Properties predicted by machine learning (not first-principles results)

Within ML-r2SCAN with HSE06's shift, amorphous Si24.3Zr8.6Al6.3O32.3N28.6 (remark: a learned potential made the glass; this method failed a lab check) is found to have a predicted Tauc gap of 3.8 eV.

Within ML-r2SCAN with HSE06's shift, amorphous Ta-Sn-O (cation ratio Ta:Sn = 91:9) (remark: a learned potential made the glass; this method failed a lab check) is found to have a predicted Tauc gap of 4.6 eV.

Within ML-r2SCAN with HSE06's shift, amorphous Al-Si-Y-B-O (cation ratio Al:Si:Y:B = 52:32:12:4) (remark: a learned potential made the glass; this method failed a lab check) is found to have a predicted Tauc gap of 6.3 eV.

amorphous Ga-Ti-Si-O (cation ratio Ga:Ti:Si = 67:24:9) was studied in ML-r2SCAN with HSE06's shift (remark: a learned potential made the glass; this method failed a lab check), where its predicted Tauc gap equals 4.3 eV.

amorphous Si-Ga-Ge-As (30 at.% Ga, 9 at.% Ge and 4 at.% As, balance Si) was studied in ML-r2SCAN with HSE06's shift (remark: a learned potential made the glass; this method failed a lab check), where its predicted Tauc gap equals 1.2 eV.

Within ML-r2SCAN with HSE06's shift, amorphous B-Si-Ti-O (cation ratio B:Si:Ti = 66:27:7) (remark: a learned potential made the glass; this method failed a lab check) is found to have a predicted Tauc gap of 5.3 eV.

amorphous Si-In-Ti-B-O (cation ratio Si:In:Ti:B = 42:38:13:7) was studied in ML-r2SCAN with HSE06's shift (remark: a learned potential made the glass; this method failed a lab check), where its predicted Tauc gap equals 4.2 eV.

amorphous Se-Al-S (18 at.% Al and 10 at.% S, balance Se) was studied in ML-r2SCAN with HSE06's shift (remark: a learned potential made the glass; this method failed a lab check), where its predicted Tauc gap equals 1.4 eV.

Within ML-r2SCAN with HSE06's shift, amorphous Al20.1Si11.1La8.3O52N8.5 (remark: a learned potential made the glass; this method failed a lab check) is found to have a predicted Tauc gap of 5.4 eV.

amorphous Ti79Te21 oxide was studied in ML-r2SCAN with HSE06's shift (remark: a learned potential made the glass; this method failed a lab check), where its predicted Tauc gap equals 3.7 eV.

Within ML-r2SCAN with HSE06's shift, amorphous Zr58Ta23Sc19 oxide (remark: a learned potential made the glass; this method failed a lab check) is found to have a predicted Tauc gap of 4.9 eV.

amorphous Sb-Te-As (33 at.% Te and 17 at.% As, balance Sb) was studied in ML-r2SCAN with HSE06's shift (remark: a learned potential made the glass; this method failed a lab check), where its predicted Tauc gap equals 0.4 eV.

Within ML-r2SCAN with HSE06's shift, amorphous Al39La27Si18Hf16 oxide (remark: a learned potential made the glass; this method failed a lab check) is found to have a predicted Tauc gap of 6.1 eV.

Within ML-r2SCAN with HSE06's shift, amorphous Al-Si-B-Sr-O (cation ratio Al:Si:B:Sr = 36:32:24:8) (remark: a learned potential made the glass; this method failed a lab check) is found to have a predicted Tauc gap of 6.7 eV.

Within ML-r2SCAN with HSE06's shift, amorphous Sb25Ga11Se64 (remark: a learned potential made the glass; this method failed a lab check) is found to have a predicted Tauc gap of 1.4 eV.

amorphous Si32.6Zr6.5Al1.6O16.6N42.7 was studied in ML-r2SCAN with HSE06's shift (remark: a learned potential made the glass; this method failed a lab check), where its predicted Tauc gap equals 3.6 eV.